formula & space group & system & theory & result \\
\hline
cubic Ga2Se5 & I213, #199 & evaluated at temperature T = 300 K & ML-r2SCAN & isotopically pure lattice thermal conductivity 1.61 W/mK \\
tetragonal ordered Sr0.5Ca0.5Se & I-4, #82 & evaluated at temperature T = 300 K & ML-r2SCAN+rVV10 & isotopically pure lattice thermal conductivity 3.00 W/mK \\
YAl3C3 & P-31m & temperature: 300 & ML-r2SCAN & lattice contribution to the thermal conductivity at 300 K (directional average, single isotope per element, r2SCAN + BTE) 15.8 W/mK \\
rhombohedral Zn2CoHg3S6 & R3m, #160 & temperature: 300 & ML-r2SCAN+rVV10 & lattice contribution to the thermal conductivity at 300 K (directional average, single isotope per element, r2SCAN + BTE) 1.33 W/mK \\
monoclinic Al14SiTe7As11P7 & Pm, #6 & - & ML-r2SCAN+rVV10 & lattice contribution to the thermal conductivity at 300 K (directional average, single isotope per element, r2SCAN + BTE) 9.4 W/mK \\
monoclinic Sr2UP3 & C2/m, #12 & evaluated at temperature T = 300 K & ML-r2SCAN+rVV10 & isotopically pure lattice thermal conductivity 7.0 W/mK \\
trirutile zinc antimonate & - & evaluated at temperature T = 300 K & ML-r2SCAN & isotopically pure lattice thermal conductivity 19.6 W/mK \\
Ca2GeTiN4 & Cmc21 & temperature: 300 & ML-r2SCAN & lattice contribution to the thermal conductivity at 300 K (directional average, single isotope per element, r2SCAN + BTE) 9.3 W/mK \\
tetragonal lanthanum oxybromide & P4/nmm, #129 & evaluated at temperature T = 300 K & ML-r2SCAN+rVV10 & isotopically pure lattice thermal conductivity 5.9 W/mK \\
rhombohedral Cu3GeSi2O9 & R-3, #148 & evaluated at temperature T = 300 K & ML-r2SCAN+U+rVV10 & isotopically pure lattice thermal conductivity 5.2 W/mK \\
monoclinic CdAlSiAs3 & Cc, #9 & - & ML-r2SCAN & lattice contribution to the thermal conductivity at 300 K (directional average, single isotope per element, r2SCAN + BTE) 10.6 W/mK \\
Hg2Be9Te9 & P3m1 & at 300 K & ML-r2SCAN & isotopically pure lattice thermal conductivity 13.8 W/mK \\
triclinic SrGd2Mg4Zn9O17 & P1, #1 & evaluated at temperature T = 300 K & ML-r2SCAN & isotopically pure lattice thermal conductivity 4.2 W/mK \\
orthorhombic calcium silicon nitride & Pmc21, #26 & temperature: 300 & ML-r2SCAN & lattice contribution to the thermal conductivity at 300 K (directional average, single isotope per element, r2SCAN + BTE) 12.9 W/mK \\
Ba2CaSeS2 & C2/c & temperature: 300 & ML-r2SCAN+rVV10 & lattice contribution to the thermal conductivity at 300 K (directional average, single isotope per element, r2SCAN + BTE) 3.5 W/mK \\
monoclinic CsRb2TlCl4 & P2/m, #10 & evaluated at temperature T = 300 K & ML-r2SCAN+rVV10 & isotopically pure lattice thermal conductivity 0.58 W/mK \\
tetragonal scandium thiophosphate & I41/acd, #142 & evaluated at temperature T = 300 K & ML-r2SCAN & isotopically pure lattice thermal conductivity 1.61 W/mK \\
monoclinic ZnSbO2Br & P21/m, #11 & evaluated at temperature T = 300 K & ML-r2SCAN+rVV10 & isotopically pure lattice thermal conductivity 2.47 W/mK \\
monoclinic Pb5Tc2O12 & C2/c, #15 & evaluated at temperature T = 300 K & ML-r2SCAN & isotopically pure lattice thermal conductivity 0.75 W/mK \\
RbYO2 & I4/mcm & at 300 K & ML-r2SCAN+rVV10 & isotopically pure lattice thermal conductivity 6.0 W/mK \\
cubic cobalt gallate & Fd-3m, #227 & evaluated at temperature T = 300 K & ML-r2SCAN+U & isotopically pure lattice thermal conductivity 25.6 W/mK \\
Mg3TeSe2 & Cc & - & ML-r2SCAN & lattice contribution to the thermal conductivity at 300 K (directional average, single isotope per element, r2SCAN + BTE) 10.6 W/mK \\
Y3AgGeS7 & P63 & at 300 K & ML-r2SCAN & isotopically pure lattice thermal conductivity 1.61 W/mK \\
Ta2CuGeO8 & P-1 & at 300 K & ML-r2SCAN & isotopically pure lattice thermal conductivity 8.3 W/mK \\